Ba2 In1 Zn2 [Cmmm, orthorhombic] was studied in ML-DFT-r2SCAN, where its real part of the dielectric function at 633 nm equals -5.7.

Ta5 Te1 [P$\bar{4}$m2, tetragonal] was studied in ML-DFT-r2SCAN, where its ρ × λ (best axis) equals 15.4 ×10⁻¹⁶ Ω m².